Estimated by a model fitted to DFT

Formula; Case; Method; Remark; Transition level below conduction band (0/-1) [eV]
4H-SiC; Cd on C's site next to Sn on C's site; ML-predicted HSE06; shallow levels aren't counted; 1.33